| Compound | Space group | System | Functional | Remark | Result |
|---|---|---|---|---|---|
| Fm-3m Cs2PtCl6(110) on Pm-3m AuZn(110), fit 3 | - | - | ML-r2SCAN+rVV10 | this method failed a lab check | work of separation W_sep 0.48 J/m2 |
| Mg8Zn3Ga2 | Cmmm | (201) surface | ML-r2SCAN | - | electron work function 3.86 eV |
| BaSnO3/SrHfO3 on BaHf0.25Ti0.75O3(001) | - | - | an ML model of a dielectric-dependent hybrid + spin-orbit coupling | this method failed a lab check | conduction band step from BaSnO3 to SrHfO3 3.17 eV |
| AgH13C6S4N8 | P-1 | - | ML-r2SCAN+rVV10 | - | me* 3.7 mₑ |
| MnCeSeF | P4/nmm | - | ML-r2SCAN and HSE06 | - | electronic contribution to the dielectric constant 5.56 |
| La4O4Se3(100)/Ge(110) stack | - | - | ML-r2SCAN+rVV10 with HSE06 band edges | - | valence band step from Ge to La4O4Se3 -1.55 eV |
| Zn2AgTlAs2S6 (103) | I-42m | - | ML-r2SCAN | - | VBM depth below vacuum 5.56 eV |
| Mo6Fe3As3O22 | I2_12_12_1 | - | ML-r2SCAN+U | - | me* 6.7 mₑ |
| FeCo5Ir6 | Cmmm | (010) surface | ML-r2SCAN | - | electron work function 4.98 eV |
| Li4AgAuB2 | Amm2 | - | ML-r2SCAN | - | E_form -0.16 eV/atom |
| Sn2Sc2O7 | P4_12_12 | Sc vacancy diffusion, ion charge: 3, path: the easiest | ML-r2SCAN on a learned potential's paths | - | activation barrier for hopping 2.36 eV |
| NaAl7O2N6 | P2/m | - | ML-r2SCAN | without LO-TO splitting | top zone-centre optical mode 906 cm^-1 |
| Fm-3m MgO(100) on Fm-3m Mg2Ge(111) | - | - | ML-r2SCAN+rVV10 with HSE06 band edges | - | valence band step from Mg2Ge to MgO -4.06 eV |
| ordered K0.5Na0.5SH | C2/m | neutral K vacancy defect, μ_K at the K-rich limit | ML-r2SCAN+rVV10 | - | formation energy 4.00 eV |
| amorphous Sn61Mo31Si8 oxide | - | - | ML-r2SCAN+rVV10 | a learned potential made the glass | E 86 GPa |
| Na2Te(110)/SrO(100) stack | - | - | ML-r2SCAN+rVV10 with HSE06 band edges | - | valence band step from SrO to Na2Te 0.90 eV |
| AuAsH4 | P2_1/c | - | ML-HSE06 | - | estimated band gap Eg 1.89 eV |
| NbAlO4 | C2/m | - | ML-r2SCAN | - | E_form -3.11 eV/atom |
| PdNb3Ti4 | Pmmm | - | ML-r2SCAN | - | Drude plasma energy ħΩ_p 4.25 eV |
| CHO | P2/c | - | ML-r2SCANh | without LO-TO splitting | top zone-centre optical mode 3385 cm^-1 |
| YZr5B2N7 | C2/m | - | ML-r2SCAN | - | shear modulus G 162 GPa |
| SmLiSi | F-43m | - | ML-r2SCAN | - | E_form -0.51 eV/atom |
| In16Zn3Sb3P15 | I-4m2 | - | ML-HSE06+D3 | - | E_form -0.26 eV/atom |
| CeGdNa2Se4 | P2/m | - | ML-r2SCAN+rVV10 | - | me* 4.1 mₑ |
| Ir2PdSe6 | C2/m | - | ML-HSE06 | - | estimated band gap Eg 0.00 eV |
| Zn2MgCaBaSe7 | P-1 | 300 K | ML-r2SCAN+rVV10 | - | lattice thermal conductivity κl in the absence of isotopic disorder 0.83 W/m·K |
| Si/HgMgS (12.5% Hg) heterojunction, strained to Si (001) | - | - | ML-HSE06 + spin-orbit coupling | this method failed a lab check | conduction band step from Si to Hg0.125Mg0.875S 0.14 eV |
| BaSnO3(100)/BaS(100) | - | - | ML-r2SCAN+rVV10 | this method failed a lab check | work of separation W_sep 1.27 J/m2 |
| W2B(001) on TiO2(101) (I4_1/amd) | - | - | ML-r2SCAN+rVV10 with HSE06 band edges | this method failed a lab check | Schottky barrier height for electrons 0.17 eV |
| GaAsSb (12.5% Sb)/In0.5Al0.5As0.75P0.25 heterojunction, strained to Al0.8125Ga0.1875As (110) | - | - | ML-HSE06 + spin-orbit coupling | this method failed a lab check | valence band step from In0.5Al0.5As0.75P0.25 to GaAs0.875Sb0.125 0.42 eV |
| Y2GeO4 (0001) | R-3m | - | ML-r2SCAN+rVV10 | - | VBM depth below vacuum 5.65 eV |
| SiRuSn2 | P2_1/m | - | ML-r2SCAN | - | Drude plasma energy ħΩ_p 3.29 eV |